In place of calculations or measurements, all entries below give a machine-learned model's estimate of what the named method would yield. Some random noise has been added.

For the pair binding energy (neutral pair from neutral constituents, positive = bound) for a substitutional N dopant adjacent to a substitutional In dopant in diamond-cubic germanium, the ML-HSE06 value is about 1.43 eV.
The ML-HSE06 data give the total association energy (energy released when the vacancy and all dopants come together, all species neutral) for a cluster of one P and three C substituted next to a vacancy in Si as about 3.3 eV.
The ML-HSE06 data give the incremental binding energy (separate cluster and interstitial minus the combined complex, all neutral) for an extra tungsten atom between lattice sites bound to the vacancy-dopant cluster AsV in diamond-cubic Ge (Fd-3m) as 3.08 eV.
The ML-HSE06 functional places the E_b (neutral pair from neutral constituents, positive means attraction) for Al on Si's site next to interstitial vanadium in diamond cubic Si (Fd-3m) at about 1.4 eV.
We report the ML-HSE06 binding energy of the complex (neutral defects, positive if bound) for Ag on Ge's site next to interstitial Hf in diamond-cubic Ge (Fd-3m) as about 2.39 eV.
Based on ML-HSE06, the interstitial-to-cluster binding energy for an interstitial chlorine atom trapped by a monovacancy with two Se substituted in its first shell in diamond cubic Si (Fd-3m) (remark: all defects neutral) is estimated at 3.91 eV.
For an interstitial nickel atom trapped by the vacancy-centred B3V cluster in Si-I, the ML-HSE06 sequential binding energy (energy with which the preformed neutral cluster holds one further neutral interstitial) is 2.26 eV.
In the case of a pair made of a Sn substitutional and a W interstitial in diamond-cubic Ge (Fd-3m), the binding energy of the complex for neutral pair from neutral constituents (positive means attraction) from ML-HSE06 is about 0.05 eV.
[ML-HSE06] The binding energy (positive means attraction) for neutral pair from neutral constituents for interstitial vanadium complexed with substitutional Pt in silicon is 1.81 eV.
In this work, the attachment energy (one extra neutral interstitial joining a neutral cluster, positive if bound) for a single chlorine interstitial attached to the dopant-decorated vacancy MgV in diamond-cubic Ge (Fd-3m, cubic) at the ML-HSE06 level is about 2.81 eV.
Our ML-HSE06 estimate of the binding energy E_b for neutral pair from neutral constituents (energy released on pairing) for the La–Cr complex (La_Ge–Crᵢ) in α-Ge is 1.7 eV.
In the case of a complex of a Sn-on-Si substitution and the Au interstitial in zinc-blende SiGe (ordered alloy phase), the pairing energy (neutral pair from neutral constituents, energy released on pairing) from ML-HSE06 is 0.2 eV.
